Q: What does ML-r2SCAN+rVV10 give for Ca3Te2Se (Cm) (at 300 K)?
A: The C_V per unit volume is 1.18 MJ/(m³ K).

Q: What does ML-r2SCAN+U give for W3NiO10 (No. 2) (T/K = 300)?
A: The C_V per unit volume is 2.51 MJ/(m³ K).

Task: estimate the ML-DFT (r2SCAN) result for AgSrP (No. 62) (T/K = 300).
Answer: C_V per unit volume 1.76 MJ/(m³ K)

Task: estimate the ML-r2SCAN+U+rVV10 result for ZnSb2F12 (zinc hexafluoroantimonate) (No. 2) (T/K = 300).
Answer: C_V per unit volume 2.61 MJ/(m³ K)

Task: estimate the ML-DFT (r2SCAN) result for LiNbO3 (R-3) (at 300 K).
Answer: C_V per unit volume 2.85 MJ/(m³ K)

Task: estimate the ML-r2SCAN+U result for Co3NbO8 (No. 8) (T/K = 300).
Answer: C_V per unit volume 2.74 MJ/(m³ K)

Q: What does ML-DFT (r2SCAN) give for ZnPtBaS6 (No. 149) (T/K = 300)?
A: The C_V per unit volume is 1.58 MJ/(m³ K).

Q: What does ML-DFT (r2SCAN) give for In2Al4Sr3S12 (No. 2) (T/K = 300)?
A: The C_V per unit volume is 1.57 MJ/(m³ K).

Q: What does ML-DFT (r2SCAN) give for KNiBrO6 (P312) (at 300 K)?
A: The C_V per unit volume is 2.15 MJ/(m³ K).

Task: estimate the ML-DFT (r2SCAN) result for Sr2As2O7 (strontium diarsenate) (No. 63) (T/K = 300).
Answer: C_V per unit volume 2.51 MJ/(m³ K)

Task: estimate the ML-DFT (r2SCAN) result for Sc2B2Pb6S9O18 (P21) (at 300 K).
Answer: C_V per unit volume 1.91 MJ/(m³ K)

Task: estimate the ML-DFT (r2SCAN) result for LaSb7O19 (No. 188) (T/K = 300).
Answer: C_V per unit volume 2.29 MJ/(m³ K)